Learned estimates of DFT results for real and hypothetical materials (not first-principles results).

compound  space group  method  remark  ionization potential [eV]
tetragonal O4 S1 Zn5(001) surface  I-4  ML-r2SCAN+rVV10  -  5.90
orthorhombic Er2 O7 Pb2 Sr2(110) surface  Cmme  ML-DFT (r2SCAN)  4f levels left out  4.69
orthorhombic Ag1 N1 O3(010) surface  Pnma  ML-DFT (r2SCAN)  -  6.53
monoclinic As4 Cd1 Se8 Tl2(100) surface  C2/c  ML-r2SCAN+rVV10  -  5.23